crystal  symmetry  case  method  result
Hf5TaC3  C2/m  (010) surface  ML-RPBE  DFT (RPBE) adsorption energy for H* -1.07 eV
(20-1)-oriented GeSbSe surface  C2/m  -  ML-r²SCAN  H adsorption energy (r2SCAN) 0.60 eV
(11-21)-oriented InIrTh surface  P-62m  -  an ML model of the study of adsorption in HSE06+D4 (starting from r2SCAN's structures)  HSE06-D4 adsorption energy of CO -2.04 eV
(114)-oriented Rh12PtGa5In5Mg surface  I4/mmm  -  an ML model of the study of adsorption in HSE06 (starting from r2SCAN's structures)  E_ads of CO (HSE06) -2.18 eV
(111)-oriented FeTbSi2 surface  Cmcm  -  ML-RPBE  DFT (RPBE) adsorption energy for H* -0.26 eV
(001)-oriented Fe4NbSiB2 surface  I4/mcm  -  ML-RPBE  DFT (RPBE) adsorption energy for O* -0.88 eV
(11-3)-oriented Al3Mg2Ca surface  C2/m  -  an ML model of the study of adsorption in HSE06 (starting from r2SCAN's structures)  Cl adsorption energy (HSE06) -2.02 eV
(100)-oriented IrMoVTa surface  F-43m  -  an ML model of the study of adsorption in HSE06 (starting from r2SCAN's structures)  N adsorption energy (HSE06) -2.26 eV